Estimates for ideal, clean interfaces

[estimated r2SCAN+rVV10] palladium(110)/Na3AgO2(011) interface (remark: this method failed a lab check: work of separation): work of separation (WoS) = 1.27 J/m²
[estimated r2SCAN+rVV10] TmAu(110)/YPt3(111) interface: work of separation (WoS) = 3.34 J/m²
[estimated r2SCAN+rVV10] NbIr(100)/praseodymium oxybromide (001) interface (remark: this method failed a lab check: work of separation): work of separation (WoS) = 0.72 J/m²
[estimated r2SCAN+rVV10] silver(111)/potassium oxide (111) interface (remark: this method failed a lab check: work of separation): work of separation (WoS) = 0.48 J/m²
[estimated r2SCAN+rVV10] Pm-3m Ti3AlN(100) on Pnma ZrPtGe(101): work of separation (WoS) = 3.36 J/m²
[estimated r2SCAN+rVV10] iron(110)/indium(001) interface: work of separation (WoS) = 2.51 J/m²
[estimated r2SCAN+rVV10] P63/mmc Co(0001) on P63/mmc BaAgP(0001) (remark: this method failed a lab check: work of separation): work of separation (WoS) = 0.86 J/m²
[estimated r2SCAN+rVV10] R-3m PdCoO2(0001) on Fm-3m Ag(100): work of separation (WoS) = 3.21 J/m²
[estimated r2SCAN+rVV10] silicon diselenide (010)/Mg3NF3(100) interface: work of separation (WoS) = 0.34 J/m²
[estimated r2SCAN+rVV10] magnesium ditelluride (100)/K2PtS2(001) interface: work of separation (WoS) = 0.32 J/m²
[estimated r2SCAN+rVV10] lead(111)/Si-ended cobalt monosilicide (111) (FeSi type) stack (remark: this method has passed no lab check, and failed one on pairs that react): interfacial cleavage energy = 1.83 J/m²
[estimated r2SCAN+rVV10] platinum digermanide (101)/thulium(10-11) interface: work of separation (WoS) = 3.53 J/m²
[estimated r2SCAN+rVV10] aluminum(100)/Pt3Si(110) interface: work of separation (WoS) = 3.84 J/m²
[estimated r2SCAN+rVV10] hexagonal boron nitride (0001)/calcium pyrovanadate (001) interface: work of separation (WoS) = 0.35 J/m²
[estimated r2SCAN+rVV10] Pnma Nb2C(100) on Pnma TiB(101): work of separation (WoS) = 5.65 J/m²
[estimated r2SCAN+rVV10] Mn2Au(103)/RbDyO2(10-11) interface (remark: this method failed a lab check: work of separation): work of separation (WoS) = 1.11 J/m²